Estimates, from a fitted model

# ML-estimated a-axis length [Å]; ML-estimated Debye temperature [K]; ML-estimated formation enthalpy [eV/at.]; ML-estimated α_L [10⁻⁶/K]
SbPt7 (Fm-3m): 7.76 191 -0.14 10
V15S19 (R-3c, rhombohedral): 8.15 436 -1.2 14
AlCuRu2 (Fm-3m, cubic): 5.602 398 -0.24 10
Na6FeS4 (P63mc, hexagonal): 9.06 314 -1.2 24
P0.8832As0.0368Al0.92O4 (P42/mnm): 6.166 527 -2.9 10
Na0.96Ba0.04Si (P-43n, cubic): 11.13 321 -0.10 30
BaCo0.82Ni0.18S2 (P4/nmm): 5.846 260 -1.4 15